Calculated results with some random noise added

approximate HSE06 gives F occupying one O site and Y on the Hf sublattice on neighbouring sites in o-HfO2 (Pca21) a defect-pair binding energy for F_O(+1) + Y_Hf(-1) → F_O–Y_Hf(0) of 0.14 eV.